Mg4Ta2O9 (P-3c1), interstitial H | ML-r²SCAN, against HSE06's band edges | depth of the deepest CTL from the closest band edge 1.65 eV
AgS2Se4 (No. 2) | ML-r²SCAN+rVV10 | ħω_p,min 1.03 eV
NbScS (No. 129) | ML-r²SCAN | DOS at EF 0.597 per eV per atom
CaMoO4 (Pmn21) | ML-r²SCAN+U | maximum local spin magnetic moment μ_spin within a sphere 0.90 Bohr magnetons
InPtAuLa (No. 119) | ML-r²SCAN | light transmittance τv of a 10 nm layer 41.7 %
KSi4Ag7S12 (P1) | ML-r²SCAN | largest shear piezoelectric strain coefficient 22.7 pC/N
Sn10Ni7Fe2In2Y (No. 26) | ML-r²SCAN | d ln μ/d ln V of the magnetic moment μ 1.09
Ru3Ir9Ni3Al8Ti9 (No. 123) | ML-r²SCAN | mass per unit volume 10.8 g/cc
In2CrH4 (I4/mmm) | ML-r²SCAN+U | energy of the lowest-lying plasmon 8.1 eV
Al5Sr3Y2 (No. 63) | ML-r²SCAN | DOS at EF 0.548 per eV per atom
CrCo3O6 (No. 148) | ML-r²SCAN+U and HSE06 | ionic permittivity 5.4
Ba3Ho2Cu2PtO10 (C2/m), at 300 K | ML-r²SCAN | percentage contribution of four-phonon processes to the scattering of heat-carrying phonons 5.60